| Crystal | Space group | System | Functional | Dissolution energy from the elemental solute [eV] |
|---|---|---|---|---|
| Y | Fm-3m | dilute Mn solute | ML-DFT (r2SCAN) | 0.55 |